Estimates, from a fitted model

# ML-estimated average volume per atom [Å³ per atom]; ML-estimated bulk modulus [GPa]; ML-estimated Debye temperature [K]
K<sub>2</sub>NaPS<sub>4</sub>, 25.4, 20.4, 230
ZnB₂H₁₃N₃, 8.81, 14.7, 330
In-Ni compound In<sub>3</sub>Ni<sub>10</sub>, 12.84, 154, 310
strontium tin oxide (SrSn<sub>4</sub>O<sub>9</sub>), 12.56, 166, 430
Pr<sub>2</sub>Al<sub>2</sub>TlCr<sub>5</sub>S<sub>14</sub>, 19.54, 75, 320
CsCa3Cd10As9, 25.1, 49.6, 230
Cs<sub>3</sub>Ta<sub>11</sub>H<sub>9</sub>O<sub>3</sub>, 14.96, 82, 240
Bi-Dy compound Bi<sub>0.3</sub>Dy<sub>0.7</sub>, 28.8, 58, 190
gallium aluminum bromide (Ga<sub>0.92</sub>Al<sub>0.08</sub>Br<sub>3</sub>), 33.2, 9.6, 120
Sr3Zn2P2H4CO14, 11.16, 67, 410
LaLuSi2, 22.7, 85, 330
Ta2W4Cl10O, 22.9, 29.8, 170
TbRh3B2, 13.00, 227, 490
Rb<sub>4</sub>Si<sub>8</sub>In<sub>2</sub>O<sub>21</sub>, 14.87, 61, 440
Li2MgGeO4, 10.88, 82, 590
CaCoSe<sub>2</sub>O<sub>6</sub>, 13.91, 51, 350
N<sub>7</sub>H<sub>4</sub>I, 12.77, 10.8, 210
Ag<sub>2</sub>Se<sub>9</sub>Pd<sub>14</sub>, 17.30, 118, 210
NiCl<sub>4</sub>H<sub>6</sub>O<sub>6</sub>, 13.49, 16.2, 260
potassium zinc gallium hydride (KZnGa<sub>3</sub>H<sub>12</sub>), 14.16, 10.1, 230
Ir-Ga compound Ir<sub>0.1</sub>Ga<sub>0.9</sub> (Cmce, orthorhombic), 17.37, 86, 280
cobalt gallium phosphide (Co<sub>0.2</sub>Ga<sub>0.8</sub>P), 18.71, 90, 410
Zr<sub>4</sub>V<sub>3</sub>H<sub>18</sub>Se<sub>6</sub>N<sub>2</sub>O<sub>22</sub>, 11.74, 35.5, 310
rubidium cerium lithium telluride (RbCe<sub>2</sub>Li<sub>3</sub>Te<sub>5</sub>) (Cmcm, orthorhombic), 32.0, 26.0, 170